Output of a DFT surrogate for materials that may not exist (not calculations).

## monoclinic BiTbCaSrO6 (P21, no. 4)
ML-r²SCAN+rVV10 results
me*: 0.73 m_e